Estimates only: a machine-learned model predicted what each named method would give, and no value below is a calculation or measurement. Some random noise has been added.

The value we adopt for the ML-predicted HSE06 sequential binding energy (energy with which the preformed neutral cluster holds one further neutral interstitial) of the complex formed when an extra Fe atom between lattice sites joins a vacant site bordered by four Bi in substitutional positions in Ge (Fd-3m) is 1.1 eV.
The ML-predicted HSE06 trapping energy (energy released when the neutral cluster binds one more neutral interstitial) for Sc at an interstitial site trapped by a vacant site bordered by two Ga in substitutional positions in silicon is about 2.55 eV.
With exchange and correlation described by ML-predicted HSE06, the complex binding energy (sum of the two neutral formation energies minus that of the neutral pair) for substitutional Re on the Si site and substitutional La on the Si site on neighbouring sites in SiGe, ordered as zinc blende (the real alloy is random) is 1.28 eV.
If ML-predicted HSE06 is used for F occupying one Si site and substitutional Cr in adjacent positions in the silicon lattice (remark: all defects neutral), the resulting pair binding energy is 2.0 eV.
